Neural-network predictions for real and hypothetical materials (not first-principles results):

Formula; Symmetry; Method; Predicted band gap [eV]
ScRh2; Cm; ML-hybrid DFT (HSE06); 0.00
SrSe4I6; P-1; ML-hybrid DFT (HSE06); 1.97
As2 Be1 Si1; Fd-3, cubic; ML-G0W0 with spin-orbit coupling; 1.33
Au4 Pd7 Y1; P4/mmm, tetragonal; ML-hybrid DFT (HSE06); 0.00
Cu2 F8 Hf1; I422, tetragonal; ML-hybrid DFT (HSE06); 5.47
B6 Mg5 S6 Se9 Sn1; P31m, trigonal; ML-GW (G0W0@r2SCAN); 2.05
Ag1 Ni1 O4 V1; Pnma, orthorhombic; ML-hybrid DFT (HSE06); 3.49
NaMg2V3O10; P-1; ML-hybrid DFT (HSE06); 4.60
Rb3RhF6; R-3; ML-hybrid DFT (HSE06); 4.69
Gd1 O9 Ru2 Sr3; P-3m1, trigonal; ML-hybrid DFT (HSE06); 0.11
Fe4 Si1 Ti1; F-43m, cubic; ML-hybrid DFT (HSE06); 0.00
F25 Pb2 Sc3 Zr3; P1, triclinic; ML-hybrid DFT (HSE06); 7.08
Ge1 Si5; Cmc21, orthorhombic; ML-HSE06+D3; 1.12
Ag1 Ba5 Mn1 Zn4; P2/m, monoclinic; ML-hybrid DFT (HSE06); 0.00
Al2 Mg27 S35 Zn6; P1, triclinic; ML-HSEsol; 1.62
Zn2MoO5; Pnnm; ML-hybrid DFT (HSE06); 3.84
As4 C9 Cr2 Si9; P-1, triclinic; ML-hybrid DFT (HSE06); 0.53
Al1 Ba3 La1 O8 Si1; Pc, monoclinic; ML-hybrid DFT (HSE06); 5.87
Li1 Na3 S4; P21/m, monoclinic; ML-hybrid DFT (HSE06); 2.30
Au1 Cs1 H3 N1; C2/c, monoclinic; ML-hybrid DFT (HSE06); 1.33
Cl1 H1 Hg1; P3, trigonal; ML-hybrid DFT (HSE06); 2.91
La2 O5 S2 Zr2; I4/mmm, tetragonal; ML-hybrid DFT (HSE06); 3.21
Sn3GeSe2S2; P-1; ML-hybrid DFT (HSE06); 1.24
F11 Kr3 Sb1; P-1, triclinic; ML-hybrid DFT (HSE06); 4.57